Rough figures, taken from calculations and perturbed at random

* BAs (space group F-43m), Au migration by the interstitial mechanism, zinc-blende, charge +1: approximate DFT-r2SCAN migration energy (Em) for three-dimensional transport 0.11 eV
* o-hafnium oxide (space group #29), (C(O) + N(O)) complex: approximate DFT-HSE06 (remark: C_O–N_O(+5) may not be converged; the host may rearrange around C_O(+6); C_O(+6) may not be converged) Eb (energy cost of separating the pair) for (C(O)-N(O))••••• from C(O)•••••• + N(O)′ 2.43 eV
* MgO (space group Fm-3m), Ti on Mg's site: approximate DFT-HSE06 (2+/+) double donor level below the conduction band 3.74 eV
* 4H-silicon carbide, complex of antisite Si on the C sublattice and a substitutional vanadium impurity at the Si site: approximate DFT-HSE06 (2+/+) double donor level above the valence band 0.48 eV